Machine-learning estimates, not calculations

We ran ML-estimated r²SCAN on diffusion of interstitial As in rhombohedral LaAlO3 in R-3c (-1 charge state) and found that its migration barrier is 0.99 eV.
We ran surrogate r²SCAN on V_Co-mediated I_Co diffusion in fluorite-type CoSi2 in Fm-3m and found that its migration barrier is 2.91 eV.
We ran estimated r²SCAN on vanadium migration by the vacancy mechanism in C in Fd-3m (diamond-cubic, on C's site, paired with a vacancy of C, charge 0) and found that its migration barrier is 6.73 eV.
We ran surrogate r²SCAN on vacancy-mediated vanadium diffusion on the Pt sublattice in fcc Pt in Fm-3m and found that its migration barrier is 1.24 eV.
We ran surrogate HSE06 on B migration by the interstitial mechanism in ZrO2 in P42/nmc (tetragonal, charge -1) and found that its migration barrier is 1.68 eV.
We ran estimated HSE06 on diffusion of interstitial Pt in wurtzite BeO in P6_3mc (+2 charge state) and found that its migration barrier is 1.53 eV.
We ran ML-estimated r²SCAN on diffusion of interstitial As in anatase TiO2 in I4_1/amd (+1 charge state) and found that its migration barrier is 1.21 eV.
We ran ML-predicted HSE06 on Sn migration by the vacancy mechanism in SiC in F-43m (3C, on Si's site, paired with a vacancy of Si, charge 0) and found that its migration barrier is 6.13 eV.